| compound | space group | functional | remark | predicted band gap [eV] |
|---|---|---|---|---|
| ordered Ba2.5Sr0.5Fe2O6 | Cmmm, no. 65 | ML-HSE06 | - | 3.3 |
| CsCaF3 | Pnma | ML-HSE06 | - | 8.8 |
| Ba5Si4Se10 | Fmm2 | ML-HSE06 | - | 2.7 |
| NaCo2SbO6 | R3 | ML-HSE06 | - | 3.9 |
| Ga3YSi2C2O14 | P21, no. 4 | ML-HSE06 | - | 6.0 |
| FeIr4Ge (iron iridium germanide) | C2/m, no. 12 | ML-HSE06 | - | 0.0 |
| CaRbAsO4 | C2/c, no. 15 | ML-HSE06 | - | 5.8 |
| Cu3Ag2Sn9PdBr29 | I4/mmm | ML-HSE06 | - | 1.1 |
| Sm2Nb2O7 | I-43m | ML-HSE06 | 4f levels left out | 0.9 |
| NaClF4 | C2/c, no. 15 | ML-HSE06 | - | 5.4 |
| ZrMgY2LiN4 | R3m, no. 160 | ML-HSE06 | - | 0.0 |
| CoSb26O27 | F-43m, no. 216 | ML-HSE06 | - | 1.1 |
| Mg15AuO8Te8 | P1 | ML-HSE06 | - | 0.6 |
| Ba2ThMoO6 | I4/m | ML-HSE06 | - | 1.4 |
| ThF4N2S | Pnma, no. 62 | ML-HSE06 | - | 5.6 |
| Sr5Al6 | C2/m | ML-HSE06 | - | 0.0 |
| AuIrO2 (gold iridium oxide) | R-3m, no. 166 | ML-HSE06 | - | 1.5 |
| Be2GaTaN4 (beryllium gallium tantalum nitride) | Pnma, no. 62 | ML-HSE06 | - | 4.0 |
| BiSeO5H | P21/c, no. 14 | ML-HSE06+D3 | - | 4.9 |
| C10H10Br2I4N2O2U | C2/m | ML-HSE06 | - | 2.9 |
| K5CuSb2 | R-3m | ML-HSE06 | - | 1.6 |
| NaGeO5P | Pna21, no. 33 | ML-GW (G₀W₀@r²SCAN) | - | 7.0 |
| Mg3Sr9Ge6S8O16 | C2, no. 5 | ML-HSE06 | - | 4.2 |
| Tl2OsBr6 | P-31m | ML-HSE06 | - | 1.2 |
| ordered Mg3Zr3.5Ti0.5B7O21 | R-3, no. 148 | ML-HSE06 | - | 2.2 |
| NaLaTa2O7 (sodium lanthanum tantalum oxide) | Imma, no. 74 | ML-HSE06 | - | 4.1 |
| SnDy4Ba3Te3S9 | C2/m, no. 12 | ML-HSE06 | 4f levels left out | 1.2 |
| C6H6ONBr | P21, no. 4 | ML-HSE06 | - | 4.3 |
| ordered Na0.5Li0.5O | Cmme, no. 67 | ML-HSE06 | - | 4.6 |
| Cs3GaO3 (cesium gallium oxide) | C2/m, no. 12 | ML-HSE06 | - | 4.1 |
| KPuSeF2 | Cmcm | ML-HSE06 | - | 2.1 |
| Al3LiSb2Te2 | P-4m2, no. 115 | ML-HSE06 | - | 2.0 |